Machine-learning estimates, not calculations

ML-estimated r2SCAN+rVV10 predicts that Pm-3m TiTc(111) on R-3m B(10-11) (remark: this method failed a lab check: work of separation) has a work per unit area to separate the interface into two free surfaces of 4.46 J/m².
ML-estimated r2SCAN+rVV10 predicts that I4/mcm Cr5B3(101) on I4/mcm Mo2B(001) has a work per unit area to separate the interface into two free surfaces of 6.24 J/m².
ML-estimated r2SCAN+rVV10 gives orthorhombic Pd3Te2(010)/orthorhombic LaRh(010) a work per unit area to separate the interface into two free surfaces of 2.23 J/m².
ML-estimated r2SCAN+rVV10 predicts that hexagonal NbN(10-11)/monoclinic YTaO4(001) (remark: this method failed a lab check: work of separation) has a work per unit area to separate the interface into two free surfaces of 2.31 J/m².
ML-estimated r2SCAN+rVV10 gives Fd-3m Si(100) on R-3m KLaO2(0001) a work per unit area to separate the interface into two free surfaces of 0.63 J/m².
ML-estimated r2SCAN+rVV10 predicts that cubic Fe3Al(100)/cubic NaF(100) (remark: this method failed a lab check: work of separation) has a work per unit area to separate the interface into two free surfaces of 0.62 J/m².
ML-estimated r2SCAN+rVV10 predicts that cubic TmNiSb(110)/hexagonal SrCuAs(10-10) has a work per unit area to separate the interface into two free surfaces of 1.41 J/m².
ML-estimated r2SCAN+rVV10 gives Cmcm ScSi(111) on P-3m1 SrMg2Sb2(0001) (remark: this method failed a lab check: work of separation) a work per unit area to separate the interface into two free surfaces of 1.08 J/m².
ML-estimated r2SCAN+rVV10 predicts that cubic RuAl(110)/tetragonal Nb21S8(110) has a work per unit area to separate the interface into two free surfaces of 4.11 J/m².
ML-estimated r2SCAN+rVV10 predicts that hexagonal Ti2AlN(0001)/rhombohedral Ti8C5(0001) has a work per unit area to separate the interface into two free surfaces of 5.68 J/m².
ML-estimated r2SCAN+rVV10 gives orthorhombic Sr2Ta2O7(010)/cubic LiBr(100) a work per unit area to separate the interface into two free surfaces of 0.61 J/m².
ML-estimated r2SCAN+rVV10 predicts that cubic ZnS(110)/orthorhombic Sr2GeSe4(010) has a work per unit area to separate the interface into two free surfaces of 0.49 J/m².
ML-estimated r2SCAN+rVV10 gives a RuAl(110)/HfC(110) stack (remark: this method has passed no lab check, and failed one on pairs that react) a reversible work per unit area to separate the interface into two free surfaces of 4.37 J/m².
ML-estimated r2SCAN+rVV10 predicts that F-43m BeSe(110) on Fd-3m Lu2Sn2O7(110) has a work per unit area to separate the interface into two free surfaces of 1.19 J/m².
ML-estimated r2SCAN+rVV10 gives a Cr(110)/V-terminated V3Si(111) stack (remark: this method has passed no lab check, and failed one on pairs that react) a reversible work per unit area to separate the interface into two free surfaces of 4.14 J/m².
ML-estimated r2SCAN+rVV10 predicts that orthorhombic GdAlO3(100)/rhombohedral ZnPdF6(01-12) has a work per unit area to separate the interface into two free surfaces of 3.22 J/m².
ML-estimated r2SCAN+rVV10 gives P4/mmm TaRu(110) on Pm-3m VTc(100) a work per unit area to separate the interface into two free surfaces of 5.57 J/m².
ML-estimated r2SCAN+rVV10 predicts that a Pb(111)/V2C(110) stack (remark: this method has passed no lab check, and failed one on pairs that react) has a reversible work per unit area to separate the interface into two free surfaces of 2.24 J/m².
ML-estimated r2SCAN+rVV10 gives tetragonal TaMoN(001)/cubic Mo3Al2C(100) a work per unit area to separate the interface into two free surfaces of 2.8 J/m².
ML-estimated r2SCAN+rVV10 predicts that Fm-3m HfN(100) on P6422 TaSi2(10-10) has a work per unit area to separate the interface into two free surfaces of 2.8 J/m².
ML-estimated r2SCAN+rVV10 predicts that trigonal Li2CeP2(0001)/rhombohedral Al2O3(11-23) has a work per unit area to separate the interface into two free surfaces of 1.56 J/m².
ML-estimated r2SCAN+rVV10 gives hexagonal Ti2GaN(0001)/tetragonal Gd2BiO2(103) a work per unit area to separate the interface into two free surfaces of 3.18 J/m².